calcium gallium silicide CaGaSi [No. 12] by ML-r²SCAN -> shear wave velocity 3.26 km/s
barium magnesium germanide BaMgGe3 [No. 107] by ML-r²SCAN -> shear wave velocity 2.19 km/s
ScTa3Sn4Ru8 intermetallic [No. 147] by ML-r²SCAN -> shear wave velocity 2.92 km/s
Ti3Mn4CrSn4C4 [No. 186] by ML-r²SCAN -> shear wave velocity 3.24 km/s
Zr12AgHf3 intermetallic [No. 123] by ML-r²SCAN -> shear wave velocity 2.24 km/s
Ca3NiAl3Ge2 [P-1] by ML-r²SCAN -> shear wave velocity 3.67 km/s
BAl7N8 [No. 8] by ML-r²SCAN -> shear wave velocity 6.38 km/s
BSe (boron monoselenide) [No. 164] by ML-r²SCAN+rVV10 -> shear wave velocity 2.82 km/s
strontium indium aluminum nitride Sr2InAlN [No. 11] by ML-r²SCAN+rVV10 -> shear wave velocity 2.28 km/s
CaAgZn2Al [Imm2] by ML-r²SCAN -> shear wave velocity 1.97 km/s
Sr6Zn2Bi intermetallic [No. 71] by ML-r²SCAN -> shear wave velocity 1.67 km/s
calcium indium antimonide Ca3InSb3 [No. 62] by ML-r²SCAN+rVV10 -> shear wave velocity 2.27 km/s
CaHg2(AsO4)2 [No. 2] by ML-r²SCAN -> shear wave velocity 1.82 km/s
C11H13NO2 [C2] by ML-r²SCAN+rVV10 -> shear wave velocity 2.07 km/s
silver nickel sulfide AgNi4S8 [No. 216] by ML-r²SCAN+rVV10 -> shear wave velocity 2.41 km/s
LaCu5Al7 [Imm2] by ML-r²SCAN -> shear wave velocity 3.77 km/s
barium aluminum germanide Ba3AlGe2 [No. 62] by ML-r²SCAN -> shear wave velocity 1.87 km/s
La2PtZn3Mg4 intermetallic [No. 115] by ML-r²SCAN -> shear wave velocity 1.73 km/s
ruthenium phosphide Ru2P3 [No. 187] by ML-r²SCAN -> shear wave velocity 4.29 km/s
IrPd8 [I4/mmm] by ML-r²SCAN -> shear wave velocity 2.22 km/s
NaTlZnB2O5 [No. 1] by ML-r²SCAN -> shear wave velocity 1.74 km/s
Ag3SmBi2 intermetallic [No. 164] by ML-r²SCAN -> shear wave velocity 1.38 km/s
ZrInSc [P-62m] by ML-r²SCAN -> shear wave velocity 2.77 km/s
copper calcium zinc oxide CuCa14ZnO16 [No. 47] by ML-r²SCAN+U -> shear wave velocity 4.56 km/s
Hf2Zr6ZnSi8Ir3 [No. 4] by ML-r²SCAN -> shear wave velocity 3.24 km/s
Zr18Fe3GePt4Rh15 [No. 65] by ML-r²SCAN -> shear wave velocity 2.16 km/s
Cd2GeO4 (cadmium orthogermanate) [No. 14] by ML-r²SCAN -> shear wave velocity 2.48 km/s
Ti2Sn3 [Imm2] by ML-r²SCAN -> shear wave velocity 2.67 km/s
SrInPd4Au intermetallic [No. 140] by ML-r²SCAN -> shear wave velocity 1.89 km/s
EuTi5InSi2Te2 [No. 139] by ML-r²SCAN -> shear wave velocity 2.76 km/s
Ba3Ge4Se [No. 62] by ML-r²SCAN+rVV10 -> shear wave velocity 1.87 km/s
SrPbO3(SeO3) [No. 160] by ML-r²SCAN -> shear wave velocity 2.04 km/s